ML estimates for known or invented materials (not first-principles results):

[ML-r2SCAN] WTa12O33 (C2, no. 5): largest longitudinal d = 0.6 pC/N
[ML-r2SCAN] Cr2MoSi6 (C222, no. 21): largest longitudinal d = 0.8 pC/N
[ML-r2SCAN] Sn7BaP10 (P1, no. 1): largest longitudinal d = 7.9 pC/N
[ML-r2SCAN and HSE06] RuScLi2O6 (Pc, no. 7): largest longitudinal d = 10.9 pC/N
[ML-r2SCAN+rVV10 and r2SCAN] RbErSiS4 (P212121): largest longitudinal d = 0.6 pC/N
[ML-r2SCAN+rVV10 and r2SCAN] PbPmCsS4 (P2_12_12_1, no. 19): largest longitudinal d = 1.3 pC/N
[ML-r2SCAN and HSE06] Y15TbO24 (C2, no. 5): largest longitudinal d = 0.2 pC/N
[ML-r2SCAN+U and HSE06] MgYTiP3O12 (R3c, no. 161): largest longitudinal d = 1.5 pC/N
[ML-r2SCAN] KMg2BS3Br2 (R32, no. 155): largest longitudinal d = 2.6 pC/N
[ML-r2SCAN] Ba3Ga2Pd6S3O9 (P41212): largest longitudinal d = 0.3 pC/N
[ML-r2SCAN+U and HSE06] VBi2NiO6 (R3, no. 146): largest longitudinal d = 69.5 pC/N
[ML-r2SCAN] Ag2GeS3 (Cc, no. 9): largest longitudinal d = 11.5 pC/N
[ML-r2SCAN and HSE06] Y3VO7 (C2221): largest longitudinal d = 2.1 pC/N
[ML-r2SCAN] AlLiGe (F-43m, no. 216): largest longitudinal d = 5.5 pC/N
[ML-r2SCAN] Mg2AsPO7 (Cm, no. 8): largest longitudinal d = 7.2 pC/N
[ML-r2SCAN+U+rVV10 and HSE06] RhOH3 (Cm, no. 8): largest longitudinal d = 12.0 pC/N
[ML-r2SCAN] ZrTa2Si2Pb3O14 (C2, no. 5): largest longitudinal d = 21.3 pC/N
[ML-r2SCAN] MgZnTi2O6 (R3): largest longitudinal d = 1.8 pC/N
[ML-r2SCAN and HSE06] CuLaSb2O5 (Pc, no. 7): largest longitudinal d = 22.2 pC/N
[ML-r2SCAN+rVV10 and r2SCAN] GaInZnSSe3 (P1, no. 1): largest longitudinal d = 3.7 pC/N
[ML-r2SCAN] LaPGa2O6 (Imm2, no. 44): largest longitudinal d = 9.3 pC/N
[ML-r2SCAN and HSE06] V3GeO7 (C2221): largest longitudinal d = 0.8 pC/N
[ML-r2SCAN+rVV10 and r2SCAN] RbErSiRuS3 (Pc, no. 7): largest longitudinal d = 4.0 pC/N
[ML-r2SCAN] Pr2BiLaO6 (Imm2, no. 44): largest longitudinal d = 15.6 pC/N